Calculated results with some random noise added

Compound; Space group; Case; Method; Remark; Result
4H-carborundum; No. 186; complex of phosphorus replacing carbon and titanium replacing silicon (P_C–Ti_Si); approximate HSE06; -; pairing energy (positive if bound) for (P_C–Ti_Si)^{0} formed from P_C^{+} + Ti_Si^{-} 0.45 eV
monoclinic hafnium dioxide; No. 14; complex of lanthanum replacing hafnium and silicon replacing hafnium (La_Hf–Si_Hf); approximate HSE06; -; pairing energy (positive if bound) for EF at midgap 0.69 eV
elemental silicon-I; -; complex of substitutional aluminum and substitutional zinc (Al_Si–Zn_Si); approximate HSE06; -; pairing energy (positive if bound) for (Al_Si–Zn_Si)^{0} formed from Al_Si^{-} + Zn_Si^{+} 1.38 eV
α-quartz silicon dioxide; -; complex of carbon replacing silicon and the potassium interstitial (C_Si–K_i); approximate HSE06; -; pairing energy (positive if bound) for (C_Si–K_i)^{0} formed from C_Si^{0} + K_i^{0} 2.46 eV
hexagonal lanthanum(III) oxide; No. 164; complex of aluminum replacing lanthanum and interstitial oxygen (Al_La–O_i); approximate HSE06; "the host may rearrange around Al_La–O_i(+2); the host may rearrange around O_i(+2)"; pairing energy (positive if bound) for (Al_La–O_i)^{2+} formed from Al_La^{0} + O_i^{2+} 0.73 eV
indium gallium zinc oxide (InGaZnO4); No. 10; complex of hafnium replacing indium and a vacant zinc site (Hf_In–Va_Zn), ordered mixed crystal; approximate HSE06; "the host may rearrange around Hf_In–v_Zn(+1); the host may rearrange around v_Zn(0)"; pairing energy (positive if bound) for (Hf_In–Va_Zn)^{+} formed from Hf_In^{+} + Va_Zn^{0} 0.52 eV
beta-trisilicon tetranitride; -; complex of germanium replacing silicon and a vacant nitrogen site (Ge_Si–Va_N); approximate HSE06; -; pairing energy (positive if bound) for (Ge_Si–Va_N)^{0} formed from Ge_Si^{0} + Va_N^{0} 1.04 eV
wurtzite aluminium nitride; No. 186; complex of boron replacing aluminum and calcium replacing aluminum (B_Al–Ca_Al); approximate HSE06; -; pairing energy (positive if bound) for (B_Al–Ca_Al)^{-} formed from B_Al^{0} + Ca_Al^{-} 0.41 eV
bixbyite indium sesquioxide; No. 206; complex of hafnium replacing indium and the hydrogen interstitial (Hf_In–H_i); approximate HSE06; -; pairing energy (positive if bound) for EF at the CBM -0.24 eV
cubic Y2O3; Ia-3; vacancy of O next to a vacancy of O; approximate HSE06; -; pairing energy (positive if bound) for neutral defects 0.17 eV
cubic scandium(III) oxide; No. 206; complex of silicon replacing scandium and silicon replacing scandium (Si_Sc–Si_Sc); approximate HSE06; -; pairing energy (positive if bound) for (Si_Sc–Si_Sc)^{2-} formed from Si_Sc^{-} + Si_Sc^{-} 0.57 eV
3C-gallium(III) phosphide; -; complex of cadmium replacing gallium and zinc replacing gallium (Cd_Ga–Zn_Ga); approximate HSE06; -; pairing energy (positive if bound) for (Cd_Ga–Zn_Ga)^{2-} formed from Cd_Ga^{-} + Zn_Ga^{-} -0.18 eV
hafnon (hafnium orthosilicate); -; complex of yttrium replacing hafnium and yttrium replacing hafnium (Y_Hf–Y_Hf); approximate HSE06; -; pairing energy (positive if bound) for (Y_Hf–Y_Hf)^{0} formed from Y_Hf^{0} + Y_Hf^{0} 0.83 eV
corundum (aluminium oxide); -; complex of carbon replacing aluminum and lanthanum replacing aluminum (C_Al–La_Al); approximate HSE06; -; pairing energy (positive if bound) for neutral defects 1.43 eV
cubic zinc(II) sulfide; -; complex of silver replacing zinc and the hydrogen interstitial (Ag_Zn–H_i); approximate HSE06; -; pairing energy (positive if bound) for EF at midgap 1.35 eV
wurtzite GaN; P63mc; interstitial H next to interstitial N; approximate HSE06; -; pairing energy (positive if bound) for neutral defects 2.87 eV